| Crystal | Space group | Case | Functional | Result |
|---|---|---|---|---|
| Li₃GaAs₂(010) | No. 72 | - | ML-r2SCAN+rVV10 | specific surface energy 0.51 J m⁻² |
| Sc₃Ga₁₂Te | No. 7 | Sc_Te–Te_Sc double antisite, charge: 0 | ML-r²SCAN | formation energy of a close antisite pair 1.51 eV |